ML-r²SCAN predicts that V5TiZrBa5N10 [C2/m, no. 12] has an elastic constant (C13) of 55 GPa.

ML-r2SCAN+U predicts that NiAsO4 [Pnma, no. 62] has an elastic constant (C13) of 44 GPa.

ML-r²SCAN gives Ga3Mg3Y2Si5B3 [C2/m, no. 12] an elastic constant (C13) of 40 GPa.

ML-r²SCAN gives Ga3Pd2In3Ge [P-62m, no. 189] an elastic constant (C13) of 66 GPa.

ML-r²SCAN predicts that Pd4Mg2Se3 [C2/m, no. 12] has an elastic constant (C13) of 67 GPa.

ML-r²SCAN gives Zr2Te [P63/mmc] an elastic constant (C13) of 65 GPa.

ML-r²SCAN predicts that Ti4PC2As [P-3m1, no. 164] has an elastic constant (C13) of 130 GPa.

ML-r²SCAN predicts that LaHfTaN3 [P21/m] has an elastic constant (C13) of 138 GPa.

ML-r2SCAN+U predicts that Bi3CoFe2MgO11 [I-4m2, no. 119] has an elastic constant (C13) of 102 GPa.

ML-r²SCAN predicts that Ni2Zr3Y [Pmc2_1, no. 26] has an elastic constant (C13) of 75 GPa.

ML-r²SCAN predicts that Mg2SiF8 [C2/m, no. 12] has an elastic constant (C13) of 55 GPa.

ML-r2SCAN+rVV10 predicts that H18C19S3 [P-3c1, no. 165] has an elastic constant (C13) of 9 GPa.